Surrogate-model predictions

surrogate hybrid DFT (HSE06) gives the Hf–Ga complex (Hf$_{Mg}$–Ga$_{Mg}$) in MgO in #225 a binding energy (positive if they attract) (Fermi level at mid-gap) of -0.71 eV.
estimated hybrid DFT (HSE06) gives the Na–Co complex (Na$_{i}$–Co$_{i}$) in HfO$_{2}$ in #29 a binding energy (positive if they attract) (Co_i(-1) + Na_i(+1) → Co_i–Na_i(0)) of 0.45 eV.
ML-hybrid DFT (HSE06) gives the K–Ca complex (K$_{i}$–Ca$_{Ga}$) in wurtzite GaN a binding energy (positive if they attract) (between neutral defects) of 3.35 eV.
ML-predicted hybrid DFT (HSE06) gives a Na interstitial defect neighboring a vanadium-on-C substitution in 4H-SiC a binding energy (positive if they attract) (vanadium_C(+1) + Na_i(+1) → vanadium_C–Na_i(+2)) of 0.04 eV.
estimated hybrid DFT (HSE06) gives the Lu–C complex (Lu$_{Ga}$–C$_{As}$) in zinc blende GaAs a binding energy (positive if they attract) (between neutral defects) of 0.25 eV.
ML-estimated hybrid DFT (HSE06) gives the W–Sr complex (W$_{Ga}$–Sr$_{Ga}$) in β-Ga$_{2}$O$_{3}$ a binding energy (positive if they attract) (Fermi level at the host's own trapped hole's level) of 0.29 eV.
ML-predicted hybrid DFT (HSE06) predicts that Fe on In's site next to Y on In's site in bixbyite In2O3 in Ia-3 has a binding energy (positive if they attract) (Fe_In(0) + Y_In(0) → Fe_In–Y_In(0)) of 0.07 eV.
surrogate hybrid DFT (HSE06) predicts that the Si–P complex (Si$_{Ga}$–P$_{Ga}$) in InGaZnO$_{4}$ in #10 (an ordered alloy) has a binding energy (positive if they attract) (Fermi level at the conduction band's bottom) of 0.25 eV.
surrogate hybrid DFT (HSE06) gives the W–Cl complex (W$_{Mo}$–Cl$_{S}$) in molybdenite (MoS$_{2}$) in #194 a binding energy (positive if they attract) (Fermi level at the valence band's top) of -0.01 eV.
ML-estimated hybrid DFT (HSE06) gives the S–In complex (S$_{O}$–In$_{Ti}$) in anatase TiO$_{2}$ a binding energy (positive if they attract) (Fermi level at the conduction band's bottom) of 0.17 eV.
ML-estimated hybrid DFT (HSE06) gives the Sc–C complex (Sc$_{Al}$–C$_{Al}$) in w-AlN a binding energy (positive if they attract) (C_Al(-3) + Sc_Al(0) → C_Al–Sc_Al(-3)) of 0.81 eV.
surrogate hybrid DFT (HSE06) predicts that the Co–Y complex (Co$_{i}$–Y$_{Al}$) in alpha-Al$_{2}$O$_{3}$ in #167 has a binding energy (positive if they attract) (Y_Al(0) + Co_i(+1) → Y_Al–Co_i(+1)) of 0.24 eV.
estimated hybrid DFT (HSE06) predicts that the N–Be complex (N$_{i}$–Be$_{i}$) in diamond (C) has a binding energy (positive if they attract) (Be_i(+1) + N_i(-1) → Be_i–N_i(0)) of 3.96 eV.
surrogate hybrid DFT (HSE06) gives the vacancy–Na complex (V$_{La}$–Na$_{La}$) in hexagonal La$_{2}$O$_{3}$ in #164 a binding energy (positive if they attract) (Na_La(-2) + v_La(-3) → Na_La–v_La(-5)) of -0.64 eV.
ML-predicted hybrid DFT (HSE06) predicts that the Cr–Hf complex (Cr$_{i}$–Hf$_{Si}$) in sinoite (Si$_{2}$N$_{2}$O) has a binding energy (positive if they attract) (Hf_Si(0) + Cr_i(0) → Hf_Si–Cr_i(0)) of 0.76 eV.
ML-hybrid DFT (HSE06) predicts that the Si–Ca complex (Si$_{O}$–Ca$_{Zr}$) in HfZrO$_{4}$ in #7 (an ordered alloy) has a binding energy (positive if they attract) (between neutral defects) of 4.92 eV.
ML-predicted hybrid DFT (HSE06) predicts that Cl on O's site next to interstitial Ni in cubic Y2O3 in Ia-3 has a binding energy (positive if they attract) (between neutral defects) of 0.51 eV.
ML-hybrid DFT (HSE06) predicts that the Na–As complex (Na$_{i}$–As$_{Si}$) in alpha-quartz SiO$_{2}$ has a binding energy (positive if they attract) (As_Si(+1) + Na_i(+1) → As_Si–Na_i(+2)) of -1.27 eV.
ML-hybrid DFT (HSE06) predicts that a vanadium-on-Ge substitution neighboring a Sn-on-Ge substitution in zinc blende SiGe in #216 (an ordered alloy) has a binding energy (positive if they attract) (between neutral defects) of 0.07 eV.
estimated hybrid DFT (HSE06) gives As on O's site next to interstitial K in rutile GeO2 in P42/mnm a binding energy (positive if they attract) (Fermi level at mid-gap) of 0.23 eV.
ML-predicted hybrid DFT (HSE06) predicts that Fe on Zr's site next to N on O's site in monoclinic ZrO2 in P21/c has a binding energy (positive if they attract) (Fe_Zr(+1) + N_O(+5) → Fe_Zr–N_O(+6)) of 0.44 eV.
surrogate hybrid DFT (HSE06) predicts that P on Sc's site next to S on O's site in cubic Sc2O3 in Ia-3 has a binding energy (positive if they attract) (between neutral defects) of 1.35 eV.
estimated hybrid DFT (HSE06) gives interstitial Co next to interstitial Co in diamond cubic Si in Fd-3m a binding energy (positive if they attract) (Co_i(+1) + Co_i(+1) → Co_i–Co_i(+2)) of -0.26 eV.
estimated hybrid DFT (HSE06) predicts that the C–Au complex (C$_{Ge}$–Au$_{Ge}$) in diamond-cubic Ge has a binding energy (positive if they attract) (Au_Ge(0) + C_Ge(0) → Au_Ge–C_Ge(0)) of 0.25 eV.
estimated hybrid DFT (HSE06) gives Nb on Sn's site next to interstitial Cl in rutile SnO2 in P42/mnm a binding energy (positive if they attract) (between neutral defects) of -0.05 eV.
ML-estimated hybrid DFT (HSE06) predicts that the Y–Ag complex (Y$_{Hf}$–Ag$_{Hf}$) in zircon-type HfSiO$_{4}$ has a binding energy (positive if they attract) (Fermi level at mid-gap) of -0.85 eV.
ML-hybrid DFT (HSE06) gives the Ca–C complex (Ca$_{Al}$–C$_{O}$) in rhombohedral LaAlO$_{3}$ a binding energy (positive if they attract) (C_O(-2) + Ca_Al(-1) → C_O–Ca_Al(-3)) of -0.63 eV.